Calculated results with some random noise added

crystal	space group	case	method	remark	result
monoclinic HfO2	P21/c	Lu on Hf's site next to interstitial Cu	approximate HSE06	-	+2/+1 ionization level above the VBM 0.69 eV
4H-SiC	-	Sc occupying one Si site in the first coordination shell of substitutional As on the Si site	approximate HSE06	-	binding energy associated with As_Si(+1) + Sc_Si(0) → As_Si–Sc_Si(+1) 0.51 eV
quartz-type GeO2	-	N on O's site next to Y on Ge's site	approximate HSE06	N_O–Y_Ge can rearrange into a lower defect; Y_Ge can rearrange into a lower defect	binding energy of the -2 complex -0.96 eV